Estimates, from a fitted model

compound | ML-estimated Young's modulus [gigapascals]
TiC₀.₄₅₅N₀.₄₅₅ is 480
B₂Sb is 170
ScO₂ is 230
Re₀.₇₃Mo₀.₂₇C is 567
La₂B₂H₇C₅ is 80
Fe₃.₄₂Ge₀.₅₈N₀.₉₅ is 190
Si0.63Ge0.37 is 150
Cd4MoZn2 is 110
Ga₃NdNa₂Se₇ is 40
PdMnBaO₄ is 90
W₀.₇₅N₀.₂₅ is 360
Rb2Pd0.75Pt0.25C2 is 37
Co₃ErBa₂O₇ is 140
Nb₀.₂₄CF₀.₇₆ is 31
SiC1.017B0.0135Ir0.0015 is 420
Hf₀.₉₃Nb₀.₀₇C is 450
Ti₀.₇W₀.₃C is 519
Ti0.97Ga0.03 is 120
Ga2B4Mo is 320
Nb₆GePbC₄ is 270
Fe2Cr3 is 240
Pnma SiRh₂ is 240
Y₀.₀₂Nb₀.₉₈ is 90
Ta₀.₈₅O₀.₁₅Au₀.₉₇ is 200